Cs3LaSb2O6 [P-3m1, #164]
functional: ML-r²SCAN+rVV10
elastic shear modulus: 23.1 GPa

(10-10) Fe3Ge surface [P6_3/mmc, #194]
functional: ML-RPBE
O adsorption energy (RPBE): 0.01 eV

(010) SiSeS surface [P-1, #2], from the bulk band edges
functional: ML-r²SCAN+rVV10
ionisation energy: 6.22 eV

amorphous Si81Sr19 oxynitride with 29% N
functional: an ML model of a learned potential
ρ_mass: 2.96 g/cm3

U2O(PO4)2 [Cmce]
functional: ML-r²SCAN+U and HSE06
static k value: 9.2

bilayer LaAlS4
functional: ML-r²SCAN+rVV10
remark: this method failed a lab check
reversible work of separation per unit interface area: 0.343 J/m2

InGa3O6 [Pna21]
functional: ML-r²SCAN, without spin-orbit coupling, over all directions
effective mass of electrons: 0.256 m0

wurtz-stannite Cu2MgSiSe4, diffusion of interstitial Cu, ion charge: 1, path: the easiest
functional: ML-HSE06 on a learned potential's paths
migration barrier: 0.21 eV

Mg3Te2Se [Cc], Ca on Te's site
functional: ML-r²SCAN+rVV10 with HSE06 band edges
remark: further charges may be stable
donor level (+1/0) above Ev: 2.07 eV

tungsten diselenide (WSe2) [P6_3/mmc, #194], interstitial H (H_i)
functional: an ML model of the study of a defect (r²SCAN+rVV10, against HSE06's band edges)
remark: further charges may be stable
defect formation energy at mid-gap under the most favorable growth conditions: 1.71 eV

Mo-Mg glass (39 at.% Mg, balance Mo)
functional: ML-r²SCAN
remark: a learned potential made the glass
mass density ρm: 6.29 g/cm3

(101) MnFeAl2 surface [P4_2/mnm, #136]
functional: ML-r²SCAN
γ_surf: 1.84 J/m2

Sr8CrRh7F40 [P-1, #2]
functional: ML-HSEsol
estimated VBM–CBM gap: 3.08 eV

La2SiP2S2 [P4mm, #99]
functional: ML-r²SCAN
incompressibility: 73 GPa

As-Te-Ge glass (39 at.% Te and 18 at.% Ge, balance As)
functional: ML-r²SCAN+D3
remark: a learned potential made the glass
estimated band gap excluding tail states: 1.08 eV

zinc gallium telluride (ZnGa2Te4) [I-4, #82], Fe atom occupying a Ga lattice site (Fe_Ga)
functional: ML-HSE
remark: further charges may be stable
donor level (+1/0) above Ev: 0.01 eV

Al(100) [Fm-3m]/Ca2Al2O5(110) [Ima2] Schottky contact, coincidence cell 2
functional: ML-r²SCAN+rVV10 with HSE06 band edges
remark: this method failed a lab check
electron Schottky barrier: 2.59 eV

amorphous Sb16As15Sn69
functional: ML-r²SCAN+rVV10
remark: a learned potential made the glass
modulus of elasticity: 41.5 GPa

ZrAsS2O2 [P1, #1]
functional: ML-r²SCAN+U and HSE06
electronic dielectric constant: 4.94

MgZnO2 [I-42d, #122], neutral O vacancy (V_O), in the oxygen-rich limit
functional: ML-r²SCAN
E_f: 5.11 eV

PbTiO3/AgNbO3 interface, strained to Ba0.5Sr0.5TiO3 (001)
functional: an ML model of a dielectric-dependent hybrid + SOC
remark: this method failed a lab check
Ev(PbTiO3) - Ev(AgNbO3): 0.29 eV

Se-Ga-Ge-Sb glass (13 at.% Ga, 13 at.% Ge and 12 at.% Sb, balance Se)
functional: ML-HSE
remark: a learned potential made the glass
estimated band gap excluding tail states: 2.24 eV

O-terminated diamond(100) contacted by Zr2Cu
functional: ML-r²SCAN with HSE06 band edges
remark: this method failed a lab check
electron Schottky barrier: 3.23 eV

CaGe2O5 [P-1], Ga on Ge's site
functional: ML-HSE
remark: further charges may be stable
acceptor level (0/−1) above Ev: 1.06 eV

BaAuSb2 [P2/m, #10]
functional: ML-HSE
estimated VBM–CBM gap: 0.00 eV

BiSeBr [P3m1]
functional: ML-r²SCAN+rVV10
isotopically pure average lattice thermal conductivity at room temperature (r2SCAN, BTE): 2.54 W m⁻¹ K⁻¹

FeRh2S4 [Fd-3m, #227]
functional: ML-r²SCAN
remark: without LO-TO splitting
top zone-centre optical mode: 373 cm^-1

CaY2BeO5 [Pna2_1, #33], paired Y-on-Be and Be-on-Y antisites, charge: 0
functional: ML-r²SCAN
antisite pair formation energy (nearby sites): 3.03 eV

BaF2(110) [Fm-3m]/Sr2Nb2O7(010) [Cmc2_1] stack
functional: ML-r²SCAN+rVV10 with HSE06 band edges
Ev(BaF2) - Ev(Sr2Nb2O7): -1.99 eV

Mn3CuRh4S16 [P-3]
functional: ML-r²SCAN
bulk resistivity at room temperature: 137 μΩ cm

F-43m LiAlGe(100) on Cmcm Ta3N5(110)
functional: ML-r²SCAN+rVV10
remark: this method failed a lab check
work of separation (WoS): 1.54 J/m2

2L-GeSe2
functional: ML-r²SCAN+rVV10
remark: this method failed a lab check
reversible work of separation per unit interface area: 0.262 J/m2